About these data: all values are estimated by a machine-learned model of the named method and are neither calculated nor measured. Some random noise has been added.

What does surrogate DFT (r2SCAN) give for the relaxed work of separation of LaInO3(001) (orthorhombic perovskite type) covered first with 7.2 atoms/nm² of N and then with Pt(111) (remark: not checked against measurements)? 0.26 J m-2.
For the Li–Mg complex (LiGe–MgGe) in Ge, we find the surrogate hybrid DFT (HSE06) binding energy Eb (neutral defects, isolated defects minus complex) to be about 1.79 eV.
For a defect pair of ruthenium in an interstitial position and vanadium in an interstitial position in α-Ge, the E_bind (neutral pair from neutral constituents, energy released on pairing) at the surrogate hybrid DFT (HSE06) level of theory is 1.7 eV.
With surrogate hybrid DFT (HSE06), the binding energy Eb (neutral pair from neutral constituents, energy cost of separating the pair) for the (N_As–Zr_Ga) defect complex in zinc blende gallium(III) arsenide is 1.6 eV.
Note on substitutional vanadium next to the manganese interstitial in diamond-cubic Ge: binding energy Eb (neutral pair from neutral constituents, > 0 is attractive) with surrogate hybrid DFT (HSE06) is 1.95 eV.
Within the surrogate hybrid DFT (HSE06) approximation, the sequential binding energy (energy with which the preformed neutral cluster holds one further neutral interstitial) for the Ti interstitial attached to the As4V cluster in Si-I takes the value 1.4 eV.
